Estimated by a model fitted to DFT

cubic ZrB12(100)/CsCl-type NdZn(100) by ML-estimated r2SCAN+rVV10 => work of separation 3.77 J/m²
Pm-3m TbMg(110) on R-3m Sr3V2O8(01-12) by ML-estimated r2SCAN+rVV10 (remark: this method failed a lab check: work of separation) => work of separation 1.37 J/m²
orthorhombic IrSi(010)/rutile RuO2(101) by ML-estimated r2SCAN+rVV10 => work of separation 2.93 J/m²
cubic Nb3Pt(110)/α-CdP2(100) by ML-estimated r2SCAN+rVV10 (remark: this method failed a lab check: work of separation) => work of separation 2.37 J/m²
cubic HfC(100)/cubic Li2Te(111) by ML-estimated r2SCAN+rVV10 (remark: this method failed a lab check: work of separation) => work of separation 0.54 J/m²
cubic Ta3Al2C(100)/cubic Nb3Pt(100) by ML-estimated r2SCAN+rVV10 => work of separation 4.75 J/m²
L12 HfIr3(111)/trigonal Tm2O2S(0001) by ML-estimated r2SCAN+rVV10 (remark: this method failed a lab check: work of separation) => work of separation 2.07 J/m²
tetragonal TiAl(101)/CsCl-type YbIn(110) by ML-estimated r2SCAN+rVV10 => work of separation 2.36 J/m²
Ga(010) on MoO2(−101) (tugarinovite structure) by ML-estimated r2SCAN+rVV10 (remark: this method has passed no lab check, and failed one on pairs that react) => work of separation 1.23 J/m²
fcc Au(110)/hexagonal YGa2(10-11) by ML-estimated r2SCAN+rVV10 => work of separation 2.53 J/m²
hexagonal Mg(0001)/cubic CoSi2(110) by ML-estimated r2SCAN+rVV10 => work of separation 2.21 J/m²
cubic Co2MnSi(111)/rhombohedral Ca2AsI(0001) by ML-estimated r2SCAN+rVV10 (remark: this method failed a lab check: work of separation) => work of separation 0.71 J/m²
V(110) on top of Al2SiO5(101) (andalusite structure) by ML-estimated r2SCAN+rVV10 (remark: this method failed a lab check: a work of adhesion's change between two substrates) => work of separation 1.83 J/m²
rhombohedral Zr3O(11-23)/hexagonal Pm(0001) by ML-estimated r2SCAN+rVV10 => work of separation 2.67 J/m²
orthorhombic Fe3Al2Si4(010)/cubic RbI(110) by ML-estimated r2SCAN+rVV10 (remark: this method failed a lab check: work of separation) => work of separation 0.46 J/m²
R-3m Sb2Te3(0001) on Fm-3m K2S(110) by ML-estimated r2SCAN+rVV10 => work of separation 0.31 J/m²